Approximate values from a learned model for real and hypothetical materials

We ran ML-r2SCAN meta-GGA on Sc3PS2 (Immm, No. 71) and found that its intrinsic resistivity at 300 K is 18.7 μΩ cm.

When MgCdSi2As4 (I-4, No. 82) is calculated with ML-r2SCAN+rVV10, the isotropic average of the lattice thermal conductivity tensor at 300 K without isotopic disorder (phonon Boltzmann equation, r2SCAN meta-GGA) is 10.1 W/(m K).

When the (01-1) face of C13H10INO4 (P-1, No. 2) is calculated with ML-r2SCAN+rVV10, the valence band maximum below the vacuum level is 5.58 eV.

When MgGeSbAs (P1) (at 300 K) is calculated with ML-r2SCAN+rVV10, the isotopically pure lattice thermal conductivity is 8.2 W/(m K).

When a vacancy on the Ti sublattice in BaBe3TiN4 (Cm, No. 8) (optimal growth conditions for forming the defect) is calculated with ML-r2SCAN with HSE06 band edges (remark: further charges may be stable), the ΔHf (EF = E_VBM + Eg/2) is 5.47 eV.

We ran ML-HSE06 on a learned potential's paths on interstitial Ca (Ca_i) diffusion in SrCaPdO4 (P-1, No. 2) (ion charge: 2, path: the easiest) and found that its Em is 0.45 eV.

We ran ML-r2SCAN meta-GGA on YRhO3 (Pnma, No. 62) (remark: without LO-TO splitting) and found that its highest optical phonon frequency at Γ is 622 1/cm.

We ran ML-r2SCAN meta-GGA on Ac3(CH3)4H3 (Ccc2) and found that its CBM effective mass is 1.11 mₑ.